{"compound": "GdLa₂O₆Sc", "space_group": "P2₁/c, #14", "system": "at 300 kelvin", "method": "ML-r²SCAN", "monoisotopic lattice thermal conductivity [W/(m·K)]": 2.63}